ML estimates for possibly hypothetical materials:

Within ML-r2SCAN+rVV10, FeNi₃(110) grown on ZrSe₂(0001) (remark: this method failed a lab check) is found to have a work of separation of 1.59 J/m². Within ML-r2SCAN meta-GGA, monoclinic InAl₂P₃ (space group Cc) is found to have a shear modulus of 44.7 GPa. SrRhAgGe (space group P4/nmm) was studied in ML-r2SCAN meta-GGA, where its bulk modulus equals 57 GPa. Within ML-r2SCAN meta-GGA, Yb2Ti3O7 (space group P63/mmc) is found to have an estimated band gap of 0.00 eV. Within ML-r2SCAN meta-GGA, amorphous SiO2/HfO2 with an oxide layer of 75% B and 25% Nd (remark: a learned potential made the glass; this method failed a lab check; the HfO2 is largely crystalline) is found to have a threshold shift of -0.312 V. Within ML-r2SCANh, monoclinic Ca₂Bi₂O₅ (space group P2₁/m) is found to have an electronic permittivity of 4.13. hexagonal MgTi₃ (space group P6/mmm) was studied in ML-r2SCAN+rVV10, where its estimated band gap equals 0.00 eV. Within ML-r2SCAN meta-GGA, rhombohedral BaTiN₂ (space group R3̄m) is found to have a bulk modulus of 138 GPa.